Surrogate-model predictions

Task: estimate the ML-estimated HSE06 result for the O_C-Cl_i complex in β-SiC.
Answer: binding energy of the complex formed via O_C(+2) + Cl_i(+1) → O_C–Cl_i(+3) -0.67 eV

Task: estimate the ML-HSE06 result for the O_i defect as a nearest neighbour of Si occupying one N site in 2H-AlN.
Answer: binding energy when E_F lies at the valence band's top 3.29 eV

Q: What does ML-estimated HSE06 give for interstitial oxygen beside gallium replacing a germanium atom in germanium?
A: The binding energy (positive if they attract) (between neutral defects) is 0.12 eV.

Task: estimate the estimated HSE06 result for F at an O site beside Be on the Hf site in monoclinic HfO2.
Answer: binding energy of the complex formed via Be_Hf(-2) + F_O(+1) → Be_Hf–F_O(-1) 1.17 eV

Task: estimate the ML-HSE06 result for one N atom in an interstitial position as a nearest neighbour of Zn at a site normally held by Si in silicon.
Answer: binding energy (positive if they attract) (Zn_Si(0) + N_i(+1) → Zn_Si–N_i(+1)) 1.51 eV

Task: estimate the ML-predicted HSE06 result for a complex of a Cl atom at an interstitial site and a Fe_i interstitial in diamond.
Answer: fixed-charge binding energy for Cl_i(-1) + Fe_i(0) → Cl_i–Fe_i(-1) 2.19 eV

Q: What does ML-predicted HSE06 give for the Ag_Zr-H_i pair in monoclinic ZrO2 [P21/c]?
A: The binding energy (positive if they attract) (between neutral defects) is 4.91 eV.

Task: estimate the surrogate HSE06 result for a complex of interstitial F and one Na atom in an interstitial position at nearest-neighbour separation in α-quartz SiO2.
Answer: binding energy (positive if they attract) (F_i(0) + Na_i(+1) → F_i–Na_i(+1)) 0.25 eV

Task: estimate the estimated HSE06 result for Ga on Sb's site next to Mg on Ga's site in zinc-blende GaSb.
Answer: E_B (neutral) 0.42 eV

Task: estimate the ML-HSE06 result for substitutional S on the N sublattice beside Na on the B site in cubic BN.
Answer: binding energy for all-neutral constituents 5.96 eV

Q: What does ML-HSE06 give for the 1NN complex of the Be_i defect with the Re-on-Ga substitution in wurtzite GaN?
A: The complex binding energy with E_F at the conduction band's bottom is 1.98 eV.

Task: estimate the surrogate HSE06 result for a single Nb atom replacing W paired with S substituting for W at nearest-neighbour distance in 2H-WS2 [P63/mmc].
Answer: E_B (neutral) 0.2 eV

Q: What does estimated HSE06 give for N on O's site next to interstitial H in rutile TiO2 [P42/mnm]?
A: The stabilization energy of the pair in N_O(+5) + H_i(+1) → N_O–H_i(+6) is 0.15 eV.

Q: What does ML-estimated HSE06 give for the H_i defect with a single Cl interstitial as its nearest neighbour in C-type Y2O3?
A: The binding energy for Cl_i(-1) + H_i(-1) → Cl_i–H_i(-2) is -0.04 eV.

Task: estimate the estimated HSE06 result for an iron atom occupying a zinc site beside barium replacing a zinc atom in cubic ZnS.
Answer: binding energy for E_F pinned at the conduction band's bottom 0.08 eV

Task: estimate the ML-HSE06 result for the Ba-on-Mg substitution directly beside one Sc atom in place of a host Mg atom in rock-salt MgO.
Answer: binding energy evaluated at mid-gap 0.06 eV

Task: estimate the surrogate HSE06 result for the Sc_Cd-F_i pair in zinc-blende CdTe.
Answer: reaction energy gain for Sc_Cd(+1) + F_i(-1) → Sc_Cd–F_i(0) 0.52 eV

Task: estimate the ML-predicted HSE06 result for the Cr interstitial adjacent to Ti on the Be sublattice in wurtzite BeO [P63mc].
Answer: binding energy (positive if they attract) (Ti_Be(+2) + Cr_i(+1) → Ti_Be–Cr_i(+3)) -1.08 eV

Q: What does estimated HSE06 give for a vacancy of B next to interstitial Cl in cubic BAs?
A: The binding energy for v_B(-1) + Cl_i(+1) → v_B–Cl_i(0) is 2.75 eV.

Task: estimate the estimated HSE06 result for substitutional Al on the Zn sublattice paired with substitutional Re on the Zn sublattice in zinc-blende ZnSe.
Answer: fixed-charge binding energy for Al_Zn(+1) + Re_Zn(+1) → Al_Zn–Re_Zn(+2) -0.2 eV

Q: What does surrogate HSE06 give for an interstitial N atom in the first coordination shell of the C_O substitutional defect in rutile SnO2 [P42/mnm]?
A: The complex binding energy for total charge +5 is 2.17 eV.

Task: estimate the surrogate HSE06 result for the Cr_i defect as a nearest neighbour of one Sn atom in place of a host Si atom in beta-Si3N4.
Answer: binding energy with the Fermi level at the valence band's top 0.12 eV

Q: What does surrogate HSE06 give for the Sn_Ga substitutional defect with In at a site normally held by Ga as its nearest neighbour in zinc-blende GaAs [F-43m]?
A: The binding energy when E_F lies at mid-gap is -0.02 eV.

Task: estimate the surrogate HSE06 result for the H interstitial next to Ga occupying one In site in zinc-blende InP [F-43m].
Answer: binding energy (positive if they attract) (between neutral defects) 0.24 eV